Estimates for ideal, clean interfaces

FeGa3(111) [P42/mnm]/BeO(10-10) [P63mc] stack by ML-predicted r2SCAN+rVV10 -> work of separation 0.81 J m-2
I-42d CuGaTe2(110) on Aea2 Si2CN4(100) by ML-predicted r2SCAN+rVV10 -> work of separation 0.58 J m-2
P6/mmm ZrB2(0001) on F-43m CuCl(100) by ML-predicted r2SCAN+rVV10 (remark: this method failed a lab check: work of separation) -> work of separation 2.93 J m-2
YAg(110) [Pm-3m]/Ni3Sn4(001) [C2/m] stack by ML-predicted r2SCAN+rVV10 -> work of separation 2.38 J m-2
LaTe(100) [Fm-3m]/Cu2CdGeTe4(001) [I-42m] stack by ML-predicted r2SCAN+rVV10 (remark: this method failed a lab check: work of separation) -> work of separation 1.23 J m-2
SmRh(100) [Pm-3m]/TiN(100) [Fm-3m] stack by ML-predicted r2SCAN+rVV10 -> work of separation 2.62 J m-2
YGe3(001) [Cmcm]/NbIr(100) [P4/mmm] stack by ML-predicted r2SCAN+rVV10 -> work of separation 3.67 J m-2
Pd2Si(0001) [P-62m]/C(0001) [P63/mmc] stack by ML-predicted r2SCAN+rVV10 -> work of separation 0.54 J m-2
Fm-3m Fe3Al(100) on C2/c NdB3O6(10-1) by ML-predicted r2SCAN+rVV10 (remark: this method failed a lab check: work of separation) -> work of separation 1.09 J m-2
FeNi(001) [P4/mmm]/BaNiF6(10-10) [R-3m] stack by ML-predicted r2SCAN+rVV10 (remark: this method failed a lab check: work of separation) -> work of separation 2.23 J m-2
YN(100) [Fm-3m]/TiO2(112) [I41/amd] stack by ML-predicted r2SCAN+rVV10 -> work of separation 0.82 J m-2
Pbcn MgTe2O5(001) on Fd-3m C(110) by ML-predicted r2SCAN+rVV10 -> work of separation 0.62 J m-2
Cmcm Hf3AlN(021) on Im-3m Na(100) by ML-predicted r2SCAN+rVV10 -> work of separation 1.12 J m-2
PaAs(100) [Fm-3m]/HoRh(111) [Pm-3m] stack by ML-predicted r2SCAN+rVV10 -> work of separation 3.01 J m-2
Ga2Te5(121) [I4/m]/MgO(100) [Fm-3m] stack by ML-predicted r2SCAN+rVV10 -> work of separation 0.46 J m-2
Bi2GeO5(100) [Cmc21]/Sr3V2O8(01-15) [R-3m] stack by ML-predicted r2SCAN+rVV10 -> work of separation 1.16 J m-2